Machine-learning estimates for known or invented materials (not calculations):

With ML-r²SCAN, we obtain for a (010)-oriented surface of ErMo3 (space group No. 26) a surface energy γ of 2.04 J/m2. With ML-r2SCAN+rVV10 with HSE06 band edges, we obtain for 1L-GaTe/Fe(100) (remark: this method failed a lab check) a Schottky barrier to the conduction band of 0.70 eV. Calculations on the ZrTe(10-10)/Cu3VSe4(100) interface with ML-r2SCAN+rVV10 (remark: this method failed a lab check) yield a work of separation W_sep of 0.55 J/m2. With ML-GGA-PBEsol, we obtain for Pt5Sn2 (space group Cmcm) a shear modulus G of 48.3 GPa. With ML-r²SCAN, we obtain for Mg3LaN3 (space group No. 76) an estimated band gap of 2.01 eV. Calculations on a neutral oxygen-site vacancy (V_O) in Ag2Ni2O7 (space group No. 227) (O-rich) with ML-r²SCAN yield an E_form of 0.24 eV. Calculations on Cs2RaSmCl4F5 (space group No. 84) with ML-r²SCAN yield a me* of 5.4 m0. Calculations on the Al0.7Si0.3O1.65/Si heterojunction with ML-r2SCAN with hybrid band edges (remark: a learned potential made the glass; this method failed a lab check) yield an electron tunneling barrier of 1.86 eV. Calculations on amorphous Si0.87Al0.07Ti0.06O0.786N0.786 with ML-r2SCAN+rVV10 (remark: a learned potential made the glass) yield a formation energy per atom of -1.96 eV atom⁻¹. Calculations on La2GeTe4 (space group No. 55) with ML-r2SCAN+rVV10 yield an estimated band gap of 0.49 eV. With ML-HSE06 with spin–orbit coupling, we obtain for the GaAsSb (Sb fraction 0.25)–GaAsP (P fraction 0.4375) heterointerface, coherently strained to (001)-oriented InP0.5625Sb0.4375 (remark: this method failed a lab check) a conduction band offset (GaAs0.5625P0.4375 relative to GaAs0.75Sb0.25) of 0.11 eV. With ML-r2SCAN+U, we obtain for CuMnCr2O8 (space group Im-3) an effective hole mass of 3.2 m0. With ML-r²SCAN, we obtain for Zr2Rh2Cu2InAl (space group No. 8) an estimated band gap of 0.00 eV. With ML-r²SCAN, we obtain for the (001) surface of CsGdSc2O5 (space group Amm2) an ionization potential (IP) of 2.29 eV. Calculations on Ta2NbAl2IrOs2 (space group No. 123) with ML-r²SCAN yield an estimated band gap of 0.00 eV. With ML-r²SCAN, we obtain for La3AgZn (space group Cmcm) a shear modulus G of 18.7 GPa. Calculations on amorphous As27Ge21Te32Se20 with ML-r²SCAN (remark: a learned potential made the glass) yield a low-frequency dielectric constant of 16.6. Calculations on 1L-phosphorene/Ni(100) with ML-r2SCAN+rVV10 with HSE06 band edges (remark: this method failed a lab check) yield a Schottky barrier to the conduction band of 0.52 eV. Calculations on the BeO(10-10)/MnO(100) interface with ML-r2SCAN+rVV10 (remark: this method failed a lab check) yield a work of separation W_sep of 1.30 J/m2. Calculations on amorphous Ge7Sb56Te25S12 with ML-r²SCAN (remark: a learned potential made the glass) yield a low-frequency dielectric constant of 41.0. With ML-r²SCAN, we obtain for Y4TeSe3F4 (space group No. 187) an effective hole mass of 0.73 m0. Calculations on Se vacancy in PbSe (space group P1) with ML-r2SCAN+rVV10 with HSE06 band edges (remark: further charges may be stable) yield a (0/+) donor level above the valence band of 0.92 eV. With ML-r²SCAN, we obtain for CaAg3Si (space group C2/m) an estimated band gap of 0.00 eV. Calculations on the β-Al0.5In0.5GaO3–β-(Al0.25Ga0.75)2O3 heterointerface, coherently strained to (−201)-oriented β-Al0.25Ga1.75O3 with an ML model of a dielectric-dependent hybrid with spin–orbit coupling (remark: this method failed a lab check) yield a valence band offset (β-Al0.5In0.5GaO3 relative to β-Al0.5Ga1.5O3) of 0.44 eV.